{"compound": "Sr4As2O", "space_group": "I4/mmm, No. 139", "system": "Li-for-Sr substitution", "method": "ML-DFT-HSE06", "remark": "further charges may be stable", "trap level E_t − E_v (+1/0) [eV]": 0.01}
{"compound": "CsBaP", "space_group": "F-43m, No. 216", "system": "(1 1 1) surface", "method": "an ML model of the study of adsorption in HSE06+D4 (starting from r²SCAN+rVV10's structures)", "E_ads of CO (HSE06+D4) [eV]": -0.96}
{"compound": "Rh6SrZn12", "space_group": "R-3", "method": "ML-DFT-r2SCAN", "predicted energy gap [eV]": 0.00}
{"compound": "amorphous Hf40Ta35Nb20Al5 oxide", "method": "ML-r²SCAN+rVV10", "remark": "a learned potential made the glass", "mass density (ρ) [g/cc]": 7.39}
{"compound": "Ca2TiSe4", "space_group": "Pnma, No. 62", "method": "ML-r²SCAN+rVV10", "hole effective mass m_p* [mₑ]": 1.62}
{"compound": "junction between InGaAs (56.25% In) and In0.6875Al0.3125As0.125P0.875 grown on In0.8125Al0.1875Sb(110)", "method": "ML-HSE06 + spin-orbit coupling", "remark": "this method failed a lab check", "conduction band lineup (In0.6875Al0.3125As0.125P0.875 measured from In0.5625Ga0.4375As) [eV]": 0.59}
{"compound": "LuInTe2S", "space_group": "C2/m, No. 12", "system": "Cr-for-In substitution, in the growth environment that most promotes this defect", "method": "ML-r²SCAN+rVV10 with HSE06 band edges", "remark": "further charges may be stable", "formation energy ΔE_f with the Fermi level at the center of the bandgap [eV]": 1.20}
{"compound": "largely disordered W3V deposited on a-Al2O3", "method": "ML-DFT-r2SCAN", "remark": "a learned potential made the glass; this method failed a lab check", "metal gate effective work function [eV]": 4.18}
{"compound": "RhPt3Cu2", "space_group": "C2/m, No. 12", "system": "Rh–Pt exchange defect, charge: 0", "method": "ML-DFT-r2SCAN", "ΔE for site exchange of a nearby atom pair [eV]": -0.14}
{"compound": "VIrSi", "space_group": "F-43m", "method": "ML-DFT-HSE06", "high-frequency relative permittivity": 21.1}
{"compound": "Ni3S4", "space_group": "Fd-3m, No. 227", "method": "ML-DFT-r2SCAN", "Drude plasma frequency [eV]": 2.87}
{"compound": "BaSrSi4", "space_group": "Pnma", "method": "ML-DFT-r2SCAN", "hole effective mass m_p* [mₑ]": 0.65}
{"compound": "junction between β-(Al0.75Ga0.25)2O3 and β-(Al0.375Ga0.625)2O3 grown on β-Ga2O3(−201)", "method": "an ML model of a dielectric-dependent hybrid + spin-orbit coupling", "remark": "this method failed a lab check", "conduction band lineup (β-Al0.75Ga1.25O3 measured from β-Al1.5Ga0.5O3) [eV]": -0.63}
{"compound": "ordered GeTe0.5S0.5", "space_group": "Pmc2_1, No. 26", "system": "temperature: 300", "method": "ML-r²SCAN+rVV10", "mean κ_lat at 300 K with no phonon–isotope scattering (r2SCAN phonon BTE) [W/(m·K)]": 1.96}
{"compound": "ruthenium(11-20) contact to 1L h-BN", "method": "ML-r²SCAN+rVV10 with HSE06 band edges", "remark": "this method failed a lab check", "n-SBH [eV]": 2.25}
{"compound": "GaSbHF9", "space_group": "C2/c, No. 15", "method": "ML-r²SCAN+rVV10", "m_e* [mₑ]": 0.80}
{"compound": "PtP2", "space_group": "Pa-3, No. 205", "system": "O-for-P substitution", "method": "ML-DD-RSH-CAM", "remark": "further charges may be stable", "trap level E_t − E_v (0/−1) [eV]": 1.10}
{"compound": "Tl6SbAsSe3S3", "space_group": "C2/c", "method": "ML-r²SCAN+rVV10", "hole effective mass m_p* [mₑ]": 0.52}
{"compound": "Hf6Ti3Zn7N5", "space_group": "P3c1", "method": "ML-r²SCAN+rVV10", "predicted energy gap [eV]": 0.00}
{"compound": "Si2O3", "space_group": "R32, No. 155", "system": "neutral Si vacancy, under silicon-rich conditions", "method": "ML-DFT-r2SCAN", "formation energy E_f [eV]": 6.83}
{"compound": "a-SiO2/a-HfO2 heterostructure with a ternary oxide interlayer of 50 cation% Ba and 50 cation% Mo", "method": "ML-DFT-r2SCAN", "remark": "a learned potential made the glass; this method failed a lab check; the HfO2 is largely crystalline", "threshold voltage shift ΔV_th [V]": -0.851}
{"compound": "BaNiP2O7", "space_group": "P-1, No. 2", "system": "B-for-O substitution", "method": "ML-DFT-HSE06", "remark": "further charges may be stable", "trap level E_t − E_v (0/−1) [eV]": 3.36}
{"compound": "Y2BiO2", "space_group": "I4/mmm, No. 139", "system": "Bi–Y exchange defect, charge: 0", "method": "ML-DFT-r2SCAN", "ΔE for site exchange of a nearby atom pair [eV]": 8.23}
{"compound": "Li2BaS2", "space_group": "I4/mmm, No. 139", "system": "temperature: 300", "method": "ML-r²SCAN+rVV10", "mean κ_lat at 300 K with no phonon–isotope scattering (r2SCAN phonon BTE) [W/(m·K)]": 4.0}